Crystal & Functional & Remark & n-type Schottky barrier height [eV] \\
\hline
trigonal hafnium disulfide (0001) contacted by hexagonal tantalum diboride (0001) & ML-r²SCAN+rVV10 with HSE06 band edges & this method failed a lab check & 0.22 \\
tetragonal Cu2HgSiTe4(110) contacted by cubic cobalt disilicide (110) & ML-r²SCAN+rVV10 with HSE06 band edges & this method failed a lab check & 0.35 \\
hexagonal lanthanum fluoride selenide (10-10) contacted by cubic aluminum(111) & ML-r²SCAN+rVV10 with HSE06 band edges & this method failed a lab check & 0.34 \\
trigonal silica(10-10) contacted by monoclinic Ta2Te3(20-1) & ML-r²SCAN+rVV10 with HSE06 band edges & this method failed a lab check & 3.26 \\
orthorhombic barium magnesium fluoride (010) contacted by tetragonal HfSiS(001) & ML-r²SCAN+rVV10 with HSE06 band edges & this method failed a lab check & 3.87 \\
cubic yttrium dititanate (100) contacted by cubic copper(110) & ML-r²SCAN+rVV10 with HSE06 band edges & this method failed a lab check & 0.94 \\
orthorhombic potassium aurate (010) contacted by hexagonal tungsten mononitride (10-12) & ML-r²SCAN+rVV10 with HSE06 band edges & this method failed a lab check & 1.72 \\
Pm-3m ZrRu(100) on P-3m1 MgBe2N2(0001) & ML-r²SCAN+rVV10 with HSE06 band edges & this method failed a lab check & 3.20 \\